Surrogate-model predictions (not first-principles results):

Within ML-DFT-r2SCAN, the neutral point defect v_Zn in Ca2Au4Zn3 (Cmce, no. 64) (Zn-rich) is found to have a defect formation energy of 0.87 eV. Ga9Fe3SO17 (Cm) was studied in ML-DFT-r2SCAN, where its rigidity modulus equals 68 GPa.